Si<sub>1−x</sub>Ge<sub>x</sub> (x = 0.65625)/Si<sub>1−x</sub>Ge<sub>x</sub> (x = 0.53125) interface, coherently strained to (001)-oriented GaAs
functional: ML-HSE06 + SOC
predicted second layer's gap: 0.86 eV

In<sub>0.625</sub>Al<sub>0.1875</sub>Ga<sub>0.1875</sub>As/GaAs<sub>1−x</sub>Sb<sub>x</sub> (x = 0.5625) interface, coherently strained to (001)-oriented InP
functional: ML-HSE06 + SOC
predicted second layer's gap: 0.69 eV

Al<sub>x</sub>Ga<sub>1−x</sub>Sb (x = 0.5)/Al<sub>x</sub>Ga<sub>1−x</sub>Sb (x = 0.3125) interface, coherently strained to (001)-oriented AlAs
functional: ML-HSE06 + SOC
predicted second layer's gap: 0.66 eV

In<sub>0.6875</sub>Ga<sub>0.3125</sub>As<sub>0.5625</sub>Sb<sub>0.4375</sub>/CdS interface, coherently strained to (001)-oriented InP
functional: ML-HSE06 + SOC
predicted second layer's gap: 2.08 eV

AlSb/In<sub>x</sub>Ga<sub>1−x</sub>Sb (x = 0.125) interface, coherently strained to (110)-oriented InP<sub>0.5</sub>Sb<sub>0.5</sub>
functional: ML-HSE06 + SOC
predicted second layer's gap: 0.326 eV

Zn<sub>x</sub>Cd<sub>1−x</sub>Se (x = 0.375)/In<sub>0.1875</sub>Ga<sub>0.8125</sub>As<sub>0.8125</sub>P<sub>0.1875</sub> interface, coherently strained to (001)-oriented InP
functional: ML-HSE06 + SOC
predicted second layer's gap: 0.76 eV

GaAs0.3125P0.5625Sb0.125/Si0.59375Ge0.40625 on ZnSe0.5Te0.5(110)
functional: ML-HSE06 + SOC
predicted second layer's gap: 0.417 eV

InAs/Hg<sub>0.5</sub>Zn<sub>0.5</sub>S<sub>0.5</sub>Se<sub>0.5</sub> interface, coherently strained to (001)-oriented InP
functional: ML-HSE06 + SOC
predicted second layer's gap: 1.11 eV

Zn<sub>x</sub>Cd<sub>1−x</sub>Se (x = 0.5625)/Al<sub>0.375</sub>Ga<sub>0.625</sub>As<sub>0.5625</sub>Sb<sub>0.4375</sub> interface, coherently strained to (001)-oriented InP
functional: ML-HSE06 + SOC
predicted second layer's gap: 1.25 eV

In<sub>x</sub>Ga<sub>1−x</sub>As (x = 0.9375)/In<sub>0.5</sub>Al<sub>0.5</sub>As<sub>0.875</sub>Sb<sub>0.125</sub> interface, coherently strained to (001)-oriented GaSb
functional: ML-HSE06 + SOC
predicted second layer's gap: 0.87 eV

Al<sub>x</sub>Ga<sub>1−x</sub>Sb (x = 0.625)/In<sub>0.0625</sub>Al<sub>0.6875</sub>Ga<sub>0.25</sub>As<sub>0.5625</sub>Sb<sub>0.4375</sub> interface, coherently strained to (001)-oriented AlSb
functional: ML-HSE06 + SOC
predicted second layer's gap: 0.98 eV

GaP<sub>1−x</sub>Sb<sub>x</sub> (x = 0.0625)/AlP interface, coherently strained to (001)-oriented Al<sub>0.3125</sub>Ga<sub>0.6875</sub>P
functional: ML-HSE06 + SOC
predicted second layer's gap: 2.24 eV

GaAs<sub>1−x</sub>Sb<sub>x</sub> (x = 0.625)/GaAs interface, coherently strained to (001)-oriented InP
functional: ML-HSE06 + SOC
predicted second layer's gap: 0.66 eV

GaAs/Hg<sub>x</sub>Zn<sub>1−x</sub>S (x = 0.5) interface, coherently strained to (001)-oriented AlAs
functional: ML-HSE06 + SOC
predicted second layer's gap: 1.57 eV

Al<sub>x</sub>Ga<sub>1−x</sub>As (x = 0.125)/Zn<sub>0.25</sub>Cd<sub>0.125</sub>Mg<sub>0.625</sub>S<sub>0.875</sub>Te<sub>0.125</sub> interface, coherently strained to (001)-oriented GaAs
functional: ML-HSE06 + SOC
predicted second layer's gap: 2.96 eV

In<sub>x</sub>Ga<sub>1−x</sub>P (x = 0.1875)/In<sub>0.3125</sub>Al<sub>0.6875</sub>As<sub>0.4375</sub>P<sub>0.5625</sub> interface, coherently strained to (001)-oriented GaP
functional: ML-HSE06 + SOC
predicted second layer's gap: 1.61 eV

InAs0.625P0.375/In0.4375Ga0.5625As on GaAs(110)
functional: ML-HSE06 + SOC
predicted second layer's gap: 0.81 eV

AlAs<sub>1−x</sub>Sb<sub>x</sub> (x = 0.375)/In<sub>0.8125</sub>Al<sub>0.125</sub>Ga<sub>0.0625</sub>As interface, coherently strained to (110)-oriented InP
functional: ML-HSE06 + SOC
predicted second layer's gap: 0.65 eV

Al<sub>0.875</sub>Ga<sub>0.125</sub>As<sub>0.1875</sub>P<sub>0.6875</sub>Sb<sub>0.125</sub>/AlAs<sub>1−x</sub>P<sub>x</sub> (x = 0.9375) interface, coherently strained to (001)-oriented GaP
functional: ML-HSE06 + SOC
predicted second layer's gap: 2.15 eV

In<sub>0.5</sub>Al<sub>0.3125</sub>Ga<sub>0.1875</sub>As/In<sub>0.125</sub>Al<sub>0.8125</sub>Ga<sub>0.0625</sub>As<sub>0.5</sub>Sb<sub>0.5</sub> interface, coherently strained to (110)-oriented GaAs
functional: ML-HSE06 + SOC
predicted second layer's gap: 0.93 eV

Si<sub>1−x</sub>Ge<sub>x</sub> (x = 0.78125)/Si<sub>1−x</sub>Ge<sub>x</sub> (x = 0.53125) interface, coherently strained to (001)-oriented Ge
functional: ML-HSE06 + SOC
predicted second layer's gap: 0.67 eV

AlAs<sub>1−x</sub>P<sub>x</sub> (x = 0.1875)/Ge interface, coherently strained to (001)-oriented In<sub>0.125</sub>Ga<sub>0.875</sub>As
functional: ML-HSE06 + SOC
predicted second layer's gap: 0.66 eV

In<sub>0.5625</sub>Al<sub>0.25</sub>Ga<sub>0.1875</sub>As<sub>0.25</sub>P<sub>0.75</sub>/Al<sub>x</sub>Ga<sub>1−x</sub>Sb (x = 0.375) interface, coherently strained to (110)-oriented InAs
functional: ML-HSE06 + SOC
predicted second layer's gap: 0.99 eV

AlSb/In0.25Al0.375Ga0.375As0.25Sb0.75 on GaSb(001)
functional: ML-HSE06 + SOC
predicted second layer's gap: 0.85 eV

AlSb/In<sub>0.5</sub>Ga<sub>0.5</sub>As<sub>0.875</sub>P<sub>0.125</sub> interface, coherently strained to (001)-oriented GaAs<sub>0.625</sub>Sb<sub>0.375</sub>
functional: ML-HSE06 + SOC
predicted second layer's gap: 0.82 eV

In<sub>x</sub>Al<sub>1−x</sub>Sb (x = 0.25)/GaAs<sub>1−x</sub>Sb<sub>x</sub> (x = 0.6875) interface, coherently strained to (110)-oriented InP
functional: ML-HSE06 + SOC
predicted second layer's gap: 0.64 eV

In<sub>0.5</sub>Al<sub>0.1875</sub>Ga<sub>0.3125</sub>As/MgS<sub>0.3125</sub>Se<sub>0.4375</sub>Te<sub>0.25</sub> interface, coherently strained to (110)-oriented InP
functional: ML-HSE06 + SOC
predicted second layer's gap: 2.97 eV

AlAs<sub>1−x</sub>Sb<sub>x</sub> (x = 0.125)/AlAs interface, coherently strained to (001)-oriented Si<sub>0.375</sub>Ge<sub>0.625</sub>
functional: ML-HSE06 + SOC
predicted second layer's gap: 1.89 eV

GaAs<sub>1−x</sub>Sb<sub>x</sub> (x = 0.3125)/In<sub>x</sub>Ga<sub>1−x</sub>As (x = 0.125) interface, coherently strained to (110)-oriented Ge
functional: ML-HSE06 + SOC
predicted second layer's gap: 1.11 eV

In0.5Al0.5P/In0.5625Ga0.4375P on Ge(110)
functional: ML-HSE06 + SOC
predicted second layer's gap: 1.86 eV

In<sub>x</sub>Ga<sub>1−x</sub>P (x = 0.125)/In<sub>0.0625</sub>Al<sub>0.875</sub>Ga<sub>0.0625</sub>P interface, coherently strained to (001)-oriented Si
functional: ML-HSE06 + SOC
predicted second layer's gap: 2.04 eV

GaSb/In<sub>0.25</sub>Al<sub>0.25</sub>Ga<sub>0.5</sub>As<sub>0.5</sub>Sb<sub>0.5</sub> interface, coherently strained to (001)-oriented GaSb
functional: ML-HSE06 + SOC
predicted second layer's gap: 0.637 eV